Predictions of a model fitted to DFT for possibly hypothetical materials:

When 1L MoTe<sub>2</sub> supported on Re(0001) is calculated with ML-r²SCAN+rVV10, the unrelaxed work of separation is 1.4 J/m².
We ran ML-r²SCAN+rVV10 on 1L α-In<sub>2</sub>Se<sub>3</sub> (tetrahedral In down) supported on Cu(111) and found that its unrelaxed work of separation is 0.7 J/m².
When monolayer BiOCl on IrO2(110) is calculated with ML-r²SCAN+rVV10, the unrelaxed work of separation is 0.8 J/m².
We ran ML-r²SCAN+rVV10 on 1L GeS supported on RuO<sub>2</sub>(110) and found that its unrelaxed work of separation is 2.1 J/m².
We ran ML-r²SCAN+rVV10 on 1L Bi<sub>2</sub>Te<sub>3</sub> supported on TiTe<sub>2</sub> and found that its unrelaxed work of separation is 0.3 J/m².
When monolayer InSe on Re(10-10) is calculated with ML-r²SCAN+rVV10, the unrelaxed work of separation is 4.0 J/m².
We ran ML-r²SCAN+rVV10 on monolayer WS2 on CoSi2(110) and found that its unrelaxed work of separation is 0.5 J/m².
When 1L MoSi<sub>2</sub>N<sub>4</sub> supported on RuAl(110) is calculated with ML-r²SCAN+rVV10, the unrelaxed work of separation is 0.4 J/m².
When 1L antimonene supported on NiSi<sub>2</sub>(110) is calculated with ML-r²SCAN+rVV10, the unrelaxed work of separation is 0.6 J/m².
When 1L MoSSe (Se side down) supported on ZrSiTe is calculated with ML-r²SCAN+rVV10, the unrelaxed work of separation is 0.3 J/m².
When 1L phosphorene supported on As(0001) is calculated with ML-r²SCAN+rVV10, the unrelaxed work of separation is 0.3 J/m².
When 1L α-In<sub>2</sub>Se<sub>3</sub> (tetrahedral In down) supported on Ti(11-20) is calculated with ML-r²SCAN+rVV10, the unrelaxed work of separation is 6.4 J/m².
When 1L Bi<sub>2</sub>Te<sub>3</sub> supported on Mo(110) is calculated with ML-r²SCAN+rVV10, the unrelaxed work of separation is 3.1 J/m².
We ran ML-r²SCAN+rVV10 on monolayer MoSSe (S side down) on Au(110) and found that its unrelaxed work of separation is 0.8 J/m².
We ran ML-r²SCAN+rVV10 on 1L WS<sub>2</sub> supported on Rh(100) and found that its unrelaxed work of separation is 1.7 J/m².
When 1L GaTe supported on VS<sub>2</sub> is calculated with ML-r²SCAN+rVV10, the unrelaxed work of separation is 0.3 J/m².